Machine-learning estimates.

[ML-r2SCAN] cadmium chlorapatite (Cd5(PO4)3Cl): electron effective mass m* = 0.38 mₑ
[ML-r2SCAN] SrCa3Cl8 (Pm-3m, No. 221): electron effective mass m* = 0.86 mₑ